Estimated by a model fitted to DFT

- F-43m GaP(100) on P4/nmm BiOBr(001): ML-predicted r²SCAN+rVV10 ideal work of separation 0.37 J/m^2
- Bi<sub>2</sub>Sn<sub>2</sub>O<sub>7</sub>(110) (Fd-3m)/CdSe(11-20) (P6<sub>3</sub>mc): ML-predicted r²SCAN+rVV10 ideal work of separation 0.38 J/m^2